Estimates, from a fitted model

# ML-estimated band gap [eV]; ML-estimated Debye temperature [K]; ML-estimated heat of formation [eV per atom]; ML-estimated melting temperature [K]
KCa1.7Ba0.3Nb3O10: 3.46 447 -3.0 1750
S0.9Se0.1: 2.42 179 -0.02 373
CuGa0.97In0.03Se2: 1.64 262 -0.58 1303
Na0.96Rb0.04YbSe2 (R-3m): 1.91 215 -1.8 1515
SrO5H9Cl0.5I0.5 (P-1): 5.20 305 -1.3 639
Ba2V2Se7: 0.73 174 -1.3 1240
Na2ZnSi2S6: 3.72 280 -1.1 990
Fe0.0536Rh0.6164Se2: 0.68 275 -0.43 1149
Ga4GeO7: 4.49 459 -2.1 1667
Lu2CdO4 (Fd-3m): 4.09 336 -3.1 2249
Cd0.98Hg0.02Sb: 0.48 176 -0.07 726
Na2S0.92Te0.08O4: 5.77 420 -2.0 1099
Yb2Te0.5S2.5: 1.71 227 -2.0 1794
Rb2PdSe8: 1.49 155 -0.51 736
K2Yb3SnI15: 1.83 99.7 -1.2 718
Sr2Dy2Mg0.97Co0.03O6: 4.70 426 -3.5 2187
Ba0.2Sr0.8CaC2O6: 6.67 419 -2.5 1343
Eu(ScSe2)2: 1.36 253 -2.0 1722
Rb6Zn1.18Cu0.82O5: 1.98 206 -1.4 1010
B5H16C4BrO11: 6.12 360 -1.2 460
Y0.18VBi0.82O4: 2.66 327 -2.2 1267
PrMg3As3: 0.89 325 -1.0 1614
Rb3B6ClO10: 6.84 434 -2.6 1146
Mn0.552Fe0.368Cr2S4: 1.09 368 -0.8 1605
NbInS4: 1.64 257 -0.9 1234
In0.09Al0.91N: 5.05 832 -1.5 2396
Yb2Be4Cd2Te4S5: 1.83 226 -1.1 1386
ZrSeO: 2.30 365 -2.7 1999
Ge0.17Sn0.83S: 1.28 222 -0.48 947
Ba3InS4F: 3.34 237 -2.3 1603
Ni2SO5: 4.24 507 -1.4 1463
Cd3As1.3P0.7 (P4_2/nmc): 0.20 195 -0.18 1038